Task: estimate the ML-r2SCAN result for CaSc4AlIn3Hg3 in P63/mmc.
Answer: AU 0.33

Task: estimate the ML-r2SCAN result for monoclinic Ho2CdGe2 in P21.
Answer: AU 0.231